## Zr3Sc4AlCo8 (I4/m)
ML-DFT-r2SCAN results
D$_{calc}$: 6.5 g/cm^3